Estimated by a model fitted to DFT

| Formula | Method | Remark | Result |
|---|---|---|---|
| tetragonal MnGa(001)/CsCl-type NdZn(111) stack | estimated r²SCAN+rVV10 | - | separation work 2.88 J m⁻² |
| I4/mmm TiGa3(101) on P6/mmm YSi2(11-20) | estimated r²SCAN+rVV10 | - | separation work 2.01 J m⁻² |
| fcc Pt(110)/trigonal Ta2C(0001) stack | estimated r²SCAN+rVV10 | - | separation work 6.24 J m⁻² |
| orthorhombic Pd7Se4(010)/tetragonal AgTcO4(112) stack | estimated r²SCAN+rVV10 | this method failed a lab check: work of separation | separation work 0.78 J m⁻² |
| Al(001) in contact with V2C(110) | estimated r²SCAN+rVV10 | this method has passed no lab check, and failed one on pairs that react | ideal work of separation (W_sep) 3.84 J m⁻² |
| cubic ZrRu(111)/hexagonal Hf5Ge3(10-11) stack | estimated r²SCAN+rVV10 | - | separation work 4.39 J m⁻² |
| cubic RbI(100)/cubic Lu2O3(100) stack | estimated r²SCAN+rVV10 | - | separation work 0.71 J m⁻² |
| tetragonal FeF2(110)/cubic InSb(110) stack | estimated r²SCAN+rVV10 | - | separation work 0.86 J m⁻² |
| cubic CeO2(110)/cubic KMgF3(110) stack | estimated r²SCAN+rVV10 | - | separation work 0.86 J m⁻² |
| orthorhombic LaRh(010)/tetragonal AlInAs2(001) [zincblende (100)] stack | estimated r²SCAN+rVV10 | this method failed a lab check: work of separation | separation work 1.94 J m⁻² |
| fluorite-type PtIn2(110)/fcc Cu(100) stack | estimated r²SCAN+rVV10 | - | separation work 2.57 J m⁻² |
| orthorhombic Si2N2O(100)/SnSe(100) [Pnma] stack | estimated r²SCAN+rVV10 | - | separation work 1.6 J m⁻² |
| monoclinic Ni3Sn4(001)/orthorhombic SiSe2(010) stack | estimated r²SCAN+rVV10 | this method failed a lab check: work of separation | separation work 0.46 J m⁻² |
| CsCl-type PrHg(110)/hexagonal NiAs(10-10) stack | estimated r²SCAN+rVV10 | - | separation work 2.08 J m⁻² |
| tetragonal CaMoO4(001)/cubic MgTe2(100) stack | estimated r²SCAN+rVV10 | - | separation work 0.34 J m⁻² |
| Cr(110) in contact with CoSi2(110) | estimated r²SCAN+rVV10 | this method has passed no lab check, and failed one on pairs that react | ideal work of separation (W_sep) 4.07 J m⁻² |
| B2 TiTc(110)/hexagonal LaGa2(0001) stack | estimated r²SCAN+rVV10 | - | separation work 3.38 J m⁻² |
| Pnma ZrGe(001) on R-3c Cr2O3(01-12) | estimated r²SCAN+rVV10 | this method failed a lab check: work of separation | separation work 1.59 J m⁻² |
| tetragonal AgAlS2(101)/PbFCl-type LaSF(001) stack | estimated r²SCAN+rVV10 | - | separation work 0.56 J m⁻² |
| P6/mmm ThNi2(0001) on P63/mmc Ti(0001) | estimated r²SCAN+rVV10 | - | separation work 4.78 J m⁻² |
| fcc Rh(100)/cubic GaN(110) stack | estimated r²SCAN+rVV10 | this method failed a lab check: work of separation | separation work 2.9 J m⁻² |
| Ni(111) in contact with Sr2TiO4(001) | estimated r²SCAN+rVV10 | this method failed a lab check: a work of adhesion's change between two substrates | ideal work of separation (W_sep) 1.17 J m⁻² |
| tetragonal InBi(001)/orthorhombic AuSn4(001) stack | estimated r²SCAN+rVV10 | - | separation work 0.58 J m⁻² |
| bcc Nb(111)/B2 PrMg(111) stack | estimated r²SCAN+rVV10 | - | separation work 2.72 J m⁻² |
| orthorhombic GdAlO3(001)/M-LiTa3O8(110) stack | estimated r²SCAN+rVV10 | - | separation work 1.94 J m⁻² |
| scheelite CaWO4(001)/hexagonal AlN(11-20) stack | estimated r²SCAN+rVV10 | - | separation work 2.34 J m⁻² |
| cubic Pd3Sn(100)/cubic ZrRh3(100) stack | estimated r²SCAN+rVV10 | - | separation work 4.94 J m⁻² |
| hexagonal Be(10-10)/orthorhombic Hf3AlN(010) stack | estimated r²SCAN+rVV10 | - | separation work 3.86 J m⁻² |
| tetragonal Nb5Te4(100)/tetragonal LaOF(100) stack | estimated r²SCAN+rVV10 | this method failed a lab check: work of separation | separation work 0.26 J m⁻² |
| P63/mmc Ru(10-10) on P63/mmc InGaO3(0001) | estimated r²SCAN+rVV10 | this method failed a lab check: work of separation | separation work 1.79 J m⁻² |
| I4/mmm TiAl3(101) on I-42d AgGaTe2(110) | estimated r²SCAN+rVV10 | this method failed a lab check: work of separation | separation work 1.87 J m⁻² |
| Pm-3m VRh3(100) on C2/m NbTe2(10-1) | estimated r²SCAN+rVV10 | - | separation work 2.14 J m⁻² |